{"formula": "film of Mo(110) on Ta-terminated TaB2(0001) (aluminium diboride structure)", "xc": "ML-r2SCAN+rVV10", "remark": "this method failed a lab check", "work of separation [J/m²]": 5.8}